Estimates for ideal, clean interfaces

compound, method, remark, result
FeCo (110) grown on LaTaO4 (001), ML-predicted r²SCAN+rVV10, this method failed a lab check: work of separation, work per unit area to separate the interface into two free surfaces 0.99 J/m^2
Hf5Te4 (110) grown on DyNiSb (110), ML-predicted r²SCAN+rVV10, this method failed a lab check: work of separation, work per unit area to separate the interface into two free surfaces 1.4 J/m^2
GdScO3 (110) grown on Ca3Ti2O7 (110), ML-predicted r²SCAN+rVV10, -, work per unit area to separate the interface into two free surfaces 2.42 J/m^2
rock salt-type LiCl (001) covered by Os (0001), ML-predicted r²SCAN+rVV10, this method failed a lab check: a work of adhesion's change between two substrates, reversible work per unit area to separate the interface into two free surfaces 0.44 J/m^2